# Properties predicted by machine learning

| crystal | symmetry | functional | remark | result |
|---|---|---|---|---|
| ScLiSiO₄(010) surface | No. 62 | ML-r²SCAN | - | IP 6.68 eV |
| TaSiScOxNy glass (Ta:Si:Sc = 63:31:6, O:N = 68:32) | - | an ML model of a learned potential | - | density 5.98 g/cm3 |
| hexagonal Lu(10-11) on cubic Gd₂Ti₂O₇(110) | - | ML-r2SCAN+rVV10 | this method failed a lab check | W_sep 2.33 J/m² |
| Al₃Ca₃SbSi₂O₁₄ | No. 150 | ML-r2SCAN and HSE06 | - | optical dielectric constant 2.86 |